{"compound": "a-Fe76P19Hf5", "method": "ML-r2SCAN", "remark": "a learned potential made the glass", "ΔE_f [eV per atom]": -0.15}